Estimated by a model fitted to DFT

Task: estimate the ML-predicted r2SCAN+rVV10 result for Cu₂CdSnTe₄(001) with a ScN(100) overlayer.
Answer: W_sep 0.88 J/m²

Q: What does ML-predicted r2SCAN+rVV10 give for K₂SnCl₆(110) with a TiAl(101) overlayer (remark: this method failed a lab check: work of separation)?
A: The W_sep is 1.27 J/m².

Q: What does ML-predicted r2SCAN+rVV10 give for PbTi₃O₇(001) with a Ga(001) overlayer (remark: this method failed a lab check: work of separation)?
A: The W_sep is 0.75 J/m².

Q: What does ML-predicted r2SCAN+rVV10 give for CdSnP₂(110) with a CdGeAs₂(110) overlayer?
A: The W_sep is 1.49 J/m².

Q: What does ML-predicted r2SCAN+rVV10 give for TiS₃(10-1) with a FePt(001) overlayer (remark: this method failed a lab check: work of separation)?
A: The W_sep is 3.39 J/m².

Task: estimate the ML-predicted r2SCAN+rVV10 result for ThO₂(111) with a BaS₃(101) overlayer.
Answer: W_sep 0.56 J/m²

Task: estimate the ML-predicted r2SCAN+rVV10 result for Ca₂AsI(10-14) with an YCuS₂(100) overlayer.
Answer: W_sep 0.49 J/m²

Q: What does ML-predicted r2SCAN+rVV10 give for P4/mbm Ta3B2(100) on Fddd BaAu2P4(001) (remark: this method failed a lab check: work of separation)?
A: The W_sep is 3.41 J/m².

Q: What does ML-predicted r2SCAN+rVV10 give for trigonal La₂O₃(0001) with a ScAl₃(100) overlayer (remark: this method failed a lab check: work of separation)?
A: The W_sep is 1.28 J/m².

Task: estimate the ML-predicted r2SCAN+rVV10 result for SrSe(100) with a ZrB₂(11-20) overlayer (remark: this method failed a lab check: work of separation).
Answer: W_sep 1.05 J/m²

Q: What does ML-predicted r2SCAN+rVV10 give for the interface between V(110) and Ti-terminated Ti₂SC(0001) (remark: this method has passed no lab check, and failed one on pairs that react)?
A: The W_sep is 4.57 J/m².

Q: What does ML-predicted r2SCAN+rVV10 give for P4/mmm Ba2Nb5O9(001) on Pm-3n Nb3Au(100)?
A: The W_sep is 2.09 J/m².

Q: What does ML-predicted r2SCAN+rVV10 give for Ba₂ZnO₃(001) with a PaIr₃(100) overlayer (remark: this method failed a lab check: work of separation)?
A: The W_sep is 1.95 J/m².

Task: estimate the ML-predicted r2SCAN+rVV10 result for PtGe₂(110) with a Cu(111) overlayer.
Answer: W_sep 2.12 J/m²

Task: estimate the ML-predicted r2SCAN+rVV10 result for hexagonal NbN(10-10) with a LuRh₂(110) overlayer.
Answer: W_sep 3.03 J/m²

Task: estimate the ML-predicted r2SCAN+rVV10 result for Sb(0001) on VN(110) (rock salt structure) (remark: this method has passed no lab check, and failed one on pairs that react).
Answer: W_sep 1.26 J/m²

Task: estimate the ML-predicted r2SCAN+rVV10 result for Cu₂S(101) with a GaAs(110) overlayer.
Answer: W_sep 0.69 J/m²

Task: estimate the ML-predicted r2SCAN+rVV10 result for P63/mmc MoTe2(0001) on Immm LiC(101).
Answer: W_sep 0.3 J/m²

Q: What does ML-predicted r2SCAN+rVV10 give for TaNi₂(110) with a LaRu₂(100) overlayer?
A: The W_sep is 3.63 J/m².

Q: What does ML-predicted r2SCAN+rVV10 give for Au(111) with a RuO₂(110) overlayer?
A: The W_sep is 1.18 J/m².

Task: estimate the ML-predicted r2SCAN+rVV10 result for Pd₂B(101) with a Ta₅Ge₃(101) overlayer.
Answer: W_sep 3.9 J/m²

Q: What does ML-predicted r2SCAN+rVV10 give for I4/mmm Pa(110) on Pm-3m ThRh3(100)?
A: The W_sep is 6.42 J/m².

Task: estimate the ML-predicted r2SCAN+rVV10 result for I4/mmm MoSi2(001) on I4/mcm CuAl2(101).
Answer: W_sep 2.46 J/m²

Task: estimate the ML-predicted r2SCAN+rVV10 result for P4/mmm BaNb4O6(001) on P63/mmc Be(0001).
Answer: W_sep 1.28 J/m²

Q: What does ML-predicted r2SCAN+rVV10 give for the interface between Hf(0001) and graphite-type C(0001) (remark: this method failed its lab check)?
A: The W_sep is 1.07 J/m².

Q: What does ML-predicted r2SCAN+rVV10 give for ZnSiN₂(100) with a Th₃N₄(01-15) overlayer?
A: The W_sep is 1.88 J/m².

Task: estimate the ML-predicted r2SCAN+rVV10 result for P4/mmm NbIr(101) on Fddd RuGa2(010) (remark: this method failed a lab check: work of separation).
Answer: W_sep 3.76 J/m²

Task: estimate the ML-predicted r2SCAN+rVV10 result for C2/c SrSiO3(10-1) on P-3m1 SnS2(0001).
Answer: W_sep 0.23 J/m²

Task: estimate the ML-predicted r2SCAN+rVV10 result for Rh(111) with an YbIn(110) overlayer.
Answer: W_sep 3.52 J/m²

Task: estimate the ML-predicted r2SCAN+rVV10 result for LaGaO₃(001) with a RhTe(10-10) overlayer (remark: this method failed a lab check: work of separation).
Answer: W_sep 0.43 J/m²

Q: What does ML-predicted r2SCAN+rVV10 give for Mg(10-11) with a Be(10-10) overlayer?
A: The W_sep is 2.07 J/m².

Q: What does ML-predicted r2SCAN+rVV10 give for P2/c NiWO4(120) on Pmc21 AlGaN2(100) [wurtzite (11-20)]?
A: The W_sep is 2.42 J/m².